# Output of a DFT surrogate for materials that may not exist

Compound; Space group; Method; avg. Im ε_inter for λ from 800 to 2500 nm
intermetallic NbMn₂Sc₅; I4/mmm; ML-r2SCAN; 35
Nb₅B₃ (niobium boride); P6₃/mcm; ML-r2SCAN; 39